* sodium hexafluoroniobate(V) [Fm-3m], F vacancy (VF): ML-HSE06 (remark: further charges may be stable) transition level above valence band (0/-1) 7.73 eV